Surrogate-model predictions

estimated r²SCAN+rVV10 gives Sn(100) on BeAl2O4(100) (olivine structure) (remark: this method failed a lab check: a work of adhesion's change between two substrates) a work of separation (WoS) of 0.9 J/m^2.

estimated r²SCAN+rVV10 predicts that the TbN(100)/Si(100) interface has a work of interfacial separation of 1.7 J/m^2.

estimated r²SCAN+rVV10 gives P42/mnm IrO2(110) on Pm-3m BaNbO3(100) a work of interfacial separation of 3.3 J/m^2.

estimated r²SCAN+rVV10 predicts that P4/nmm AgLaOS(001) on Fm-3m RbF(100) has a work of interfacial separation of 0.8 J/m^2.

estimated r²SCAN+rVV10 gives R-3m Ti8C5(01-12) on F-43m TbNiSb(110) (remark: this method failed a lab check: work of separation) a work of interfacial separation of 2.3 J/m^2.

estimated r²SCAN+rVV10 predicts that the CrSb(10-10)/LaS(100) interface has a work of interfacial separation of 1 J/m^2.

estimated r²SCAN+rVV10 predicts that the TaB2(10-12)/Cu2SnTe3(010) interface has a work of interfacial separation of 1.9 J/m^2.

estimated r²SCAN+rVV10 predicts that Fd-3m YNi2(110) on Fm-3m ZrB12(100) has a work of interfacial separation of 4.1 J/m^2.

estimated r²SCAN+rVV10 predicts that the PdSe2(001)/K2PtS2(011) interface has a work of interfacial separation of 0.4 J/m^2.

estimated r²SCAN+rVV10 predicts that the ThSe(100)/TiSi2(111) [Fddd] interface has a work of interfacial separation of 1.9 J/m^2.

estimated r²SCAN+rVV10 predicts that ZrN(110) with a Pd(111) overlayer (remark: this method has passed no lab check, and failed one on pairs that react) has a work of separation (WoS) of 3.8 J/m^2.

estimated r²SCAN+rVV10 gives the ZrRh3(111)/TiRu(111) interface a work of interfacial separation of 4.3 J/m^2.

estimated r²SCAN+rVV10 predicts that the Hf2Te(100)/CuBSe2(110) interface (remark: this method failed a lab check: work of separation) has a work of interfacial separation of 1.4 J/m^2.

estimated r²SCAN+rVV10 gives the Ta3AlC2(0001)/FePt(001) interface a work of interfacial separation of 6 J/m^2.

estimated r²SCAN+rVV10 gives P4/nmm Ta2Se(001) on R-3c InF3(10-14) (remark: this method failed a lab check: work of separation) a work of interfacial separation of 0.6 J/m^2.

estimated r²SCAN+rVV10 predicts that the CuPN2(101)/BaMg2P2(10-11) interface has a work of interfacial separation of 2 J/m^2.